# Output of a DFT surrogate for real and hypothetical materials (not first-principles results)

ZrTc/HfO2 gate stack
functional: ML-r²SCAN
remark: a learned potential made the glass; this method failed a lab check
effective work function: 3.64 eV

a-GeON (36.3 at.% Ge, 45.9 at.% O and 17.8 at.% N)
functional: an ML model of a learned potential
density ρ: 3.74 g/cm^3

alpha-chromium metal, dilute limit of Si doping
functional: ML-r²SCAN
enthalpy of solution from the pure element: -0.51 eV

LaNbFe2Bi2 (space group P-4m2)
functional: ML-r²SCAN
shear modulus μ: 38.2 GPa

Sr2Al2O5 (space group Ima2), Cl on O's site
functional: ML-HSE06
remark: further charges may be stable
E(0/-) - E_VBM: 4.15 eV

Ti2AlC(0001)/GaS(0001)
functional: ML-r2SCAN+rVV10
remark: this method failed a lab check
work per unit area to separate the interface into two free surfaces: 2.36 J m⁻²

GaAl(AsO4)2 (space group #11)
functional: ML-HSE06
formation energy: -1.77 eV per atom

amorphous gallium magnesium germanium oxide (Ga0.54Mg0.27Ge0.19O1.46)
functional: ML-r²SCAN
remark: a learned potential made the glass
static dielectric constant: 10.4

As2Se3(010)/CuInO2(01-12)
functional: ML-r2SCAN+rVV10 with HSE06 band edges
valence band offset of As2Se3 with respect to CuInO2: -0.24 eV

RbLuSe2(0001) covered by ZrIr3(110)
functional: ML-r2SCAN+rVV10 with HSE06 band edges
remark: this method failed a lab check
n-type barrier height: 2.63 eV

ScAl3(110)/Ta2B(211)
functional: ML-r2SCAN+rVV10
remark: this method failed a lab check
work per unit area to separate the interface into two free surfaces: 3.58 J m⁻²

LaNbSn3 (0001) surface (space group #194)
functional: ML-r²SCAN
surface energy γ: 0.95 J m⁻²

Li2SiGeS4 (space group I4/mmm), (110) surface, from the bulk band edges
functional: ML-r²SCAN
IP: 4.75 eV

monoclinic double perovskite Sr2InNbO6, point defect Ta_O
functional: ML-HSE06
remark: further charges may be stable
E(+/0) - E_VBM: 3.86 eV

In2O3(11−20) (corundum type) covered by Ca(111)
functional: ML-r2SCAN+rVV10
remark: this method failed a lab check
reversible work per unit area to separate the interface into two free surfaces: 3.11 J m⁻²

Ta6AlS2 (10-12) surface (space group #189)
functional: ML-r²SCAN
work function φ: 3.93 eV

TiGe2/AlSb(001)
functional: ML-r²SCAN
interfacial energy σ: 1.13 J m⁻²

CuPN2(110) covered by Nb5B6(010)
functional: ML-r2SCAN+rVV10 with HSE06 band edges
remark: this method failed a lab check
n-type barrier height: 1.97 eV

Y2AlCo20F6 (space group #225)
functional: ML-r²SCAN
remark: without LO-TO splitting
top zone-centre optical mode: 451 1/cm

LuSc3Te6 (space group P21/m)
functional: ML-r2SCAN+rVV10
conduction-band effective mass: 0.71 mₑ

Ti3NbN4 (space group #221), migration of the nitrogen vacancy, path: the easiest
functional: ML-r2SCAN on a learned potential's paths
migration energy barrier: 2.85 eV

hexagonal La(0001)/BaO(100), coincidence cell 2
functional: ML-r2SCAN+rVV10
remark: this method failed a lab check
work per unit area to separate the interface into two free surfaces: 0.94 J m⁻²

Hf4Ga3 (space group #191)
functional: ML-r²SCAN
plasma energy ħω_p: 3.96 eV

Ba2Si4Ag3Rh (space group #129)
functional: ML-r²SCAN
shear modulus μ: 34.4 GPa